These calculated values have been blurred a little, so none is exact.

Result for an AuSn/AlGaAs2(110) Schottky contact (remark: this method failed its lab check), approximate r2SCAN with HSE06 band edges level, p-type barrier height: 0.2 eV.
For PtGe2 on CdSe(000-1) (remark: this method failed a lab check: a barrier's change between two contacts on one III–V crystal; this method failed a lab check: a barrier's change between two nitrides or other such compounds on Si or Ge), the p-type barrier height expected from approximate r2SCAN with HSE06 band edges is about 1.24 eV.
The p-type barrier height for a Ta2AlC/AlN(10-10) Schottky contact (remark: this method failed its lab check), according to approximate r2SCAN with HSE06 band edges, is about 2.66 eV.
The approximate r2SCAN with HSE06 band edges data give the p-type barrier height for a Sc2Pt/6H-SiC(0001) Schottky contact (remark: this method failed its lab check) as about 1.29 eV.
Within the approximate r2SCAN with HSE06 band edges approximation, the p-type barrier height for a Ni5Ga3/diamond(110) Schottky contact (remark: this method failed its lab check) takes the value 1.45 eV.
The approximate r2SCAN with hybrid band edges number for the valence band offset (barrier for holes) of the interface between a-Hf0.6Si0.4O2 and WSe2 monolayer (remark: a learned potential made the glass; this method failed its lab check) is about 4.4 eV.
